Learned estimates of DFT results.

[ML-DFT-r2SCAN] Pt₄Ni₃In₆CrLa₆ in P3m1, trigonal: formation energy = -0.7 eV per atom
[ML-r²SCAN+rVV10] amorphous Si68Mg32 oxide (remark: a learned potential made the glass): ΔEf = -3.0 eV per atom
[ML-r²SCAN+rVV10 with HSE06 band edges] copper monotelluride (001)/gallium phosphide (111)B interface (remark: this method failed a lab check): n-type SBH = 2.1 eV
[ML-RPBE] AgNi (10-10) in P6₃/mmc, hexagonal: adsorption energy of OH calculated with the RPBE functional = 0.3 eV
[ML-DFT-HSE06] MgS₂ in P-42₁m, tetragonal (remark: without LO-TO splitting): highest phonon wavenumber at q = 0 (without LO–TO splitting) = 479 cm^-1
[ML-r²SCAN+rVV10] amorphous Si₀.₉₁Ca₀.₀₉O₁.₀₁₅N₀.₅₉₆ (remark: a learned potential made the glass): Young's modulus E = 123 GPa
[ML-DFT-PBEsol] ZnGa₃Pt₄ (10-1) in P2₁, monoclinic: work function φ = 4.7 eV
[ML-DFT-r2SCAN] Bi dissolved in Co at 450 K: GB segregation free energy = -1.1 eV